Estimates from a network trained on simulations for known or invented materials (not first-principles results).

ML-r²SCAN run on triclinic MnFe5Ge6 (P1) finished: RMS Fermi velocity = 1.94 ×10⁵ m/s
ML-r²SCAN+rVV10 with HSE06 band edges run on monoclinic Ba3Si2As4 (C2/c), Rh_As, under the most favorable growth conditions for the defect (remark: further charges may be stable) finished: defect formation energy at the valence band maximum (q = 0) = 2.02 eV
ML-r²SCAN+rVV10 shifted to the HSE06 gap run on monoclinic Na3ZnB2Sb3P6Se22 (C2/c) finished: photon energy hν at the 10 per micron onset of direct absorption = 2.71 eV
ML-r²SCAN run on tetragonal SrAuZn2Ga (I4mm) finished: interband contribution to ε2 at 2 eV = 21.0
ML-r²SCAN run on orthorhombic Y3Mg2Zn2CuAl (Amm2) finished: perceptual lightness L* = 81.5
ML-r²SCAN+U run on tetragonal Zr2SiO6 (I41/a) finished: ρ = 5.41 g/cc
ML-r²SCAN with HSE06 band edges run on Sc4In2O9 (P-3c1), Al on Sc's site, in the growth that favours it most (remark: further charges may be stable) finished: defect formation energy at the valence band maximum (q = +2) = -0.24 eV
ML-HSE06 run on tetragonal MgCd2ZnTe4 (I-4), Li_Cd (remark: further charges may be stable) finished: trap depth Ec − Et (0/-) = 2.07 eV